Learned estimates of DFT results (not calculations)

crystal & space group & case & method & remark & result \\
\hline
Cs$_{5}$Cu$_{3}$Ag$_{2}$S$_{10}$ & P$\bar{1}$, #2 & evaluated at temperature T = 300 K & ML-r2SCAN meta-GGA & - & isotopically pure lattice thermal conductivity 0.4 W/(m K) \\
Cs$_{2}$HfSb$_{2}$ & Ibam, #72 & - & ML-r2SCAN+rVV10 & - & energy of formation -0.6 eV per atom \\
Zr solute in Au at 400 K & - & - & ML-r2SCAN meta-GGA & - & free energy of segregation to grain boundaries -0.2 eV \\
Ag$_{2}$Sb & P4/nmm, #129 & (Ag_Sb + Sb_Ag) defect complex, charge: 0 & ML-r2SCAN meta-GGA & - & energy to exchange two nearby atoms 0.8 eV \\
Cd$_{2}$ZnI$_{6}$ & Ccce, #68 & - & ML-r2SCAN meta-GGA & - & energy of formation -0.7 eV per atom \\
tetragonal Hf$_{2}$Y$_{2}$O$_{5}$Se$_{2}$ & I4/mmm & manganese replacing yttrium & ML-HSE06 hybrid DFT & further charges may be stable & transition level above valence band (0/-1) 0.3 eV \\
N$_{0.84375}$Ge$_{0.15625}$/ZnMgS (25% Zn) heterojunction on Ge(110) & - & - & ML-HSE06+SOC & this method failed a lab check & hole barrier from the first layer into the second 1.2 eV \\
glassy 81.7TeO$_{2}$·10.1Nb$_{2}$O$_{5}$·8.3Al$_{2}$O$_{3}$ & - & - & ML-r2SCAN+rVV10 & a learned potential made the glass & density 5.1 g/cm³ \\